Output of a DFT surrogate for possibly hypothetical materials:

Task: estimate the ML-DFT (r2SCAN) result for Ir₂PdSn₃Y₃ (P-62m).
Answer: mean sound speed 2.63 km/s

Q: What does ML-DFT (r2SCAN) give for Al₁₁AsLa₇SrV₃ (P-6m2)?
A: The mean sound speed is 3.28 km/s.

Task: estimate the ML-DFT (r2SCAN) result for CoTiAg (F-43m).
Answer: mean sound speed 2.73 km/s

Task: estimate the ML-DFT (r2SCAN) result for BFeHf₂Ti₂ (Cmc2₁).
Answer: mean sound speed 3.05 km/s

Q: What does ML-DFT (r2SCAN) give for Nb2Ir2PB5 (Imm2)?
A: The mean sound speed is 4.27 km/s.

Task: estimate the ML-DFT (r2SCAN) result for Hf₅V₂W₂ (P-1).
Answer: mean sound speed 2.34 km/s

Task: estimate the ML-DFT (r2SCAN) result for CaSn (Pm-3m).
Answer: mean sound speed 2.35 km/s

Q: What does ML-DFT (r2SCAN) give for Al₅Cl₅Mo₂Rh₁₂ (Immm)?
A: The mean sound speed is 2.47 km/s.

Q: What does ML-DFT (r2SCAN) give for Al₃CoIr₃Pt₁₂ (P2/m)?
A: The mean sound speed is 2.69 km/s.

Task: estimate the ML-DFT (r2SCAN) result for GaIrRhSc (I-4m2).
Answer: mean sound speed 3.09 km/s

Task: estimate the ML-DFT (r2SCAN) result for Pt₄Si₁₂Sr (Im-3).
Answer: mean sound speed 1.64 km/s

Task: estimate the ML-DFT (r2SCAN) result for AlPt₄ (I4/m).
Answer: mean sound speed 2.15 km/s

Task: estimate the ML-DFT (r2SCAN) result for Sr2RhSi (P21/m).
Answer: mean sound speed 2.15 km/s

Q: What does ML-DFT (r2SCAN) give for Ca₆WZr (P4/mmm)?
A: The mean sound speed is 2.52 km/s.

Task: estimate the ML-DFT (r2SCAN) result for Ba₄Mo₂O₅S₅ (I4mm).
Answer: mean sound speed 2.47 km/s

Q: What does ML-DFT (r2SCAN) give for AlCu₂Zn₅ (F222)?
A: The mean sound speed is 2.65 km/s.

Task: estimate the ML-DFT (r2SCAN) result for AgBiPd₆ (P4/mmm).
Answer: mean sound speed 1.85 km/s

Q: What does ML-r2SCAN+rVV10 give for Ta4NbS10 (Cm)?
A: The mean sound speed is 2.50 km/s.

Q: What does ML-r2SCAN+rVV10 give for NPSr₃ (P2₁/c)?
A: The mean sound speed is 2.88 km/s.

Task: estimate the ML-DFT (r2SCAN) result for Ag₂BaLu₂Se₅Tl (R3m).
Answer: mean sound speed 1.88 km/s

Q: What does ML-DFT (r2SCAN) give for HoMn3S4 (Pm-3n)?
A: The mean sound speed is 2.69 km/s.

Q: What does ML-DFT (r2SCAN) give for Al₂Co₂HfMnPt₂ (P-4m2)?
A: The mean sound speed is 2.99 km/s.

Q: What does ML-DFT (r2SCAN) give for NbYZn₄ (Pmmm)?
A: The mean sound speed is 3.42 km/s.

Q: What does ML-DFT (r2SCAN) give for Cu₃₅La₂₁NTcV₇ (P4/mmm)?
A: The mean sound speed is 2.15 km/s.

Q: What does ML-r2SCAN+U give for Cu₂O₄Ti (Imma)?
A: The mean sound speed is 3.69 km/s.

Task: estimate the ML-DFT (r2SCAN) result for AgCaCuSi₂ (I-4m2).
Answer: mean sound speed 3.54 km/s

Task: estimate the ML-DFT (r2SCAN) result for FeIr₃Sc₂ (R-3m).
Answer: mean sound speed 2.97 km/s

Q: What does ML-DFT (r2SCAN) give for BBe₅LiO₈Zn (P1)?
A: The mean sound speed is 6.52 km/s.

Task: estimate the ML-DFT (r2SCAN) result for AuGa₂Zn (Fm-3m).
Answer: mean sound speed 1.142 km/s

Task: estimate the ML-DFT (r2SCAN) result for ordered K₁.₅Na₀.₅MoO₄ (C2/c).
Answer: mean sound speed 2.52 km/s

Task: estimate the ML-DFT (r2SCAN) result for Ga₄LaPdRh₂ (R-3m).
Answer: mean sound speed 2.62 km/s

Task: estimate the ML-r2SCAN+U+rVV10 result for Cr₃F₈Ga₂ (P2).
Answer: mean sound speed 1.78 km/s